Machine-learning estimates for materials that may not exist.

Task: estimate the ML-DFT-r2SCAN result for SrHo2Si2 (I4/mmm).
Answer: α_V/3 at 300 K 10.5 10⁻⁶/K

Task: estimate the ML-DFT-r2SCAN result for C3Ge2Hf4SiTi2 (C2/m, no. 12).
Answer: α_V/3 at 300 K 7.4 10⁻⁶/K

Q: What does ML-DFT-r2SCAN give for GeZn3 (Pmmn, no. 59)?
A: The α_V/3 at 300 K is 25.1 10⁻⁶/K.

Q: What does ML-DFT-r2SCAN give for Cd2Rh (I4/mmm, no. 139)?
A: The α_V/3 at 300 K is 15.1 10⁻⁶/K.

Q: What does ML-r2SCAN+rVV10 give for ordered GaSb0.125As0.875 (F-43m, no. 216)?
A: The α_V/3 at 300 K is 6.4 10⁻⁶/K.

Task: estimate the ML-r2SCAN, quasi-harmonic to first order result for Cr2MoO9Pb3 (P63/mmc, no. 194).
Answer: r²SCAN orientation-averaged coefficient of linear thermal expansion at 300 K 9.0 10⁻⁶/K

Q: What does ML-r2SCAN, quasi-harmonic to first order give for Ag24Co2In9IrZr6 (Pm, no. 6)?
A: The r²SCAN orientation-averaged coefficient of linear thermal expansion at 300 K is 16.3 10⁻⁶/K.

Q: What does ML-DFT-r2SCAN give for AsCaMg2N (P4/mmm, no. 123)?
A: The α_V/3 at 300 K is 14.0 10⁻⁶/K.